These notes report only estimates from a machine-learned model of what the named methods would give, not calculations or measurements. Some random noise has been added.

For the Ti (0001)/ScN (001) interface with 9.9e14 atoms/cm² of O (remark: not checked against measurements), the work of separation (relaxed, with the impurity staying on whichever surface gives the lower energy) at the ML-estimated r2SCAN meta-GGA level of theory is 2.2 J m-2.
Question: For H on O's site next to interstitial W in hexagonal La2O3 (P-3m1), what is the binding energy (positive if they attract) (between neutral defects) in ML-estimated HSE06 hybrid DFT? Answer: 2.70 eV.
According to ML-estimated HSE06 hybrid DFT, the binding energy Eb (neutral defects, energy cost of separating the pair) for Ag on B's site next to interstitial Al in cubic BAs (F-43m) equals 2.46 eV.
With exchange and correlation described by ML-estimated r2SCAN meta-GGA, the best-site segregation energy (interface minus semiconductor interior) for a single Mo interstitial placed at the ScPt3-on-Ge (100) interface (remark: an idealized interface) is -1.0 eV.
Modelling a film of Pd (001) on MoO2 (100) with 2/3 ML of C at the interface (remark: not checked against measurements) with ML-estimated r2SCAN meta-GGA, one finds that the relaxed adhesion energy (work per area to split the interface, minimized over which surface keeps the impurity) is about 0.4 J m-2.
Density functional theory with ML-estimated r2SCAN meta-GGA puts the dopant segregation energy (best interface site relative to the semiconductor interior, negative if the interface is preferred) for interstitial Fe at the interface between a-In0.9P0.1O1.6 and Si (100) (remark: an idealized interface; a learned potential made the glass) at -0.32 eV.
Turning to Cu (001) deposited over 9.5 C atoms per square nanometre on ZrN (001) (remark: this method has passed no lab check, and failed one on pairs that react), the ML-estimated r2SCAN+rVV10 relaxed interfacial work of separation amounts to about 2.01 J m-2.
The ML-estimated r2SCAN meta-GGA number for the best-site segregation energy of an interstitial Ag atom at an interface site in the Ir/Si (111) stack (remark: an idealized interface) is -2.2 eV.
ML-estimated r2SCAN meta-GGA puts the segregation energy for Sb on the Si sublattice at an interface site in the Na/Si (110) stack (remark: an idealized interface) at -1.7 eV.
Applied to Mg on N's site next to Mn on Si's site in Si2N2O (Cmc21), ML-estimated HSE06 hybrid DFT gives the association energy (> 0 is attractive) for neutral pair from neutral constituents as 2.18 eV.
